These calculated values have been blurred a little, so none is exact

crystal & system & theory & remark & result \\
\hline
GaN & $\mathrm{Cd_{Ga}}$-$\mathrm{Sc_{Ga}}$ pair & approximate DFT-HSE06 & - & association energy (energy released on pairing) for ($\mathrm{Cd_{Ga}}$-$\mathrm{Sc_{Ga}}$)[0] formed from $\mathrm{Cd_{Ga}}$[0] + $\mathrm{Sc_{Ga}}$[0] -0.2 eV \\
rhombohedral AlLaO$_{3}$ & $\mathrm{N_{O}}$-$\mathrm{Si_{Al}}$ pair & approximate DFT-HSE06 & N_O–Si_Al(+5) may not be converged & association energy (energy released on pairing) for ($\mathrm{N_{O}}$-$\mathrm{Si_{Al}}$)[5+] formed from $\mathrm{N_{O}}$[4+] + $\mathrm{Si_{Al}}$[+] -0.36 eV \\